Estimates for ideal, clean interfaces

According to surrogate r²SCAN+rVV10, BiTi8O7 (010) [Cmmm] on TiAl (101) [P4/mmm] has a work of separation of 2.4 J/m².
At the surrogate r²SCAN+rVV10 level, C (100) [Fd-3m] on BaAgP (10-10) [P63/mmc] shows a work of separation of 1.2 J/m².
According to surrogate r²SCAN+rVV10, YSi2 (101) [I41/amd] on As2Te3 (001) [C2/m] (remark: this method failed a lab check: work of separation) has a work of separation of 1.3 J/m².
At the surrogate r²SCAN+rVV10 level, Bi (01-12) [R-3m] on Na3P (10-10) [P63/mmc] (remark: this method failed a lab check: work of separation) shows a work of separation of 0.5 J/m².
At the surrogate r²SCAN+rVV10 level, PdCu3 (100) [Pm-3m] on HfO2 (100) [Pca21] (remark: this method failed a lab check: work of separation) shows a work of separation of 1.3 J/m².
According to surrogate r²SCAN+rVV10, NbP (101) [I41md] on GaSb (110) [F-43m] (remark: this method failed a lab check: work of separation) has a work of separation of 1.8 J/m².
At the surrogate r²SCAN+rVV10 level, Bi2Ir2O7 (110) [Fd-3m] on Ni3S2 (01-12) [R32] shows a work of separation of 2.4 J/m².
At the surrogate r²SCAN+rVV10 level, Ba2HfS4 (001) [I4/mmm] on BeS (100) [F-43m] shows a work of separation of 1.4 J/m².
At the surrogate r²SCAN+rVV10 level, Hf (0001) [P63/mmc] on CuInSe2 (110) [I-42d] (remark: this method failed a lab check: work of separation) shows a work of separation of 2.5 J/m².
According to surrogate r²SCAN+rVV10, LaCuO3 (01-12) [R-3c] on Cd (10-10) [P63/mmc] has a work of separation of 2.6 J/m².
At the surrogate r²SCAN+rVV10 level, LaTaO4 (100) [P21/c] on CdF2 (110) [Fm-3m] shows a work of separation of 2 J/m².
At the surrogate r²SCAN+rVV10 level, Cu2CdGeTe4 (110) [I-42m] on InP (110) [F-43m] shows a work of separation of 0.9 J/m².
According to surrogate r²SCAN+rVV10, Mo3Ga (111) [Pm-3n] on InSe (0001) [P63/mmc] (remark: this method failed a lab check: work of separation) has a work of separation of 1.5 J/m².
According to surrogate r²SCAN+rVV10, Pd3Sn (100) [Pm-3m] on BaAgP (10-10) [P63/mmc] (remark: this method failed a lab check: work of separation) has a work of separation of 1.8 J/m².
According to surrogate r²SCAN+rVV10, VRh3 (111) [Pm-3m] on Pt (111) [Fm-3m] has a work of separation of 5.2 J/m².
According to surrogate r²SCAN+rVV10, NdHg (111) [Pm-3m] on HfMo2 (111) [Fd-3m] has a work of separation of 3.8 J/m².
According to surrogate r²SCAN+rVV10, CaMg2Sb2 (0001) [P-3m1] on SiC2N4 (111) [Pn-3m] has a work of separation of 1.1 J/m².
According to surrogate r²SCAN+rVV10, NbAs (001) [I41md] on Cu3NbS4 (100) [P-43m] (remark: this method failed a lab check: work of separation) has a work of separation of 2.3 J/m².
According to surrogate r²SCAN+rVV10, Au (111) [Fm-3m] on CaSnF6 (11-20) [R-3] (remark: this method failed a lab check: work of separation) has a work of separation of 0.4 J/m².
According to surrogate r²SCAN+rVV10, Fe(110) on CoSi(001) (FeSi structure) (remark: this method has passed no lab check, and failed one on pairs that react) has a work of separation of 3.7 J/m².
At the surrogate r²SCAN+rVV10 level, HoTl (110) [Pm-3m] on HfO2 (100) [Pca21] (remark: this method failed a lab check: work of separation) shows a work of separation of 1.7 J/m².
At the surrogate r²SCAN+rVV10 level, Pd4Se (110) [P-421c] on CeO2 (110) [Fm-3m] (remark: this method failed a lab check: work of separation) shows a work of separation of 1.6 J/m².
According to surrogate r²SCAN+rVV10, Pd3B (010) [Pnma] on LaAlO3 (0001) [R-3c] (remark: this method failed a lab check: work of separation) has a work of separation of 1.2 J/m².
At the surrogate r²SCAN+rVV10 level, Fe (110) [Im-3m] on La2O3 (01-11) [P-3m1] (remark: this method failed a lab check: work of separation) shows a work of separation of 1.4 J/m².
At the surrogate r²SCAN+rVV10 level, Hf (0001) deposited on TiO2-terminated SrTiO3 (001) (remark: this method failed a lab check: a work of adhesion's change between two substrates) shows a work of separation of 2.8 J/m².
At the surrogate r²SCAN+rVV10 level, K2PtCl4 (001) [P4/mmm] on HfO2 (001) [P42/nmc] shows a work of separation of 0.3 J/m².
According to surrogate r²SCAN+rVV10, P6222 NbSi2(10-10) on Ccce AuSn4(110) has a work of separation of 2.1 J/m².
According to surrogate r²SCAN+rVV10, Pm-3m Sr3SnO(100) on Pm-3m Ca3BiN(100) (remark: this method failed a lab check: work of separation) has a work of separation of 1 J/m².
At the surrogate r²SCAN+rVV10 level, Sc(0001) on Si2N2O(010) (sinoite structure) (remark: this method failed its lab check) shows a work of separation of 3.3 J/m².
At the surrogate r²SCAN+rVV10 level, I4/mmm Hf3Te2(001) on Fm-3m NdSb(100) shows a work of separation of 0.4 J/m².
At the surrogate r²SCAN+rVV10 level, K3Bi (0001) [P63/mmc] on NaO (0001) [P-62m] shows a work of separation of 0.6 J/m².
According to surrogate r²SCAN+rVV10, Ca4Sb2O (001) [I4/mmm] on LiCl (100) [Fm-3m] has a work of separation of 0.3 J/m².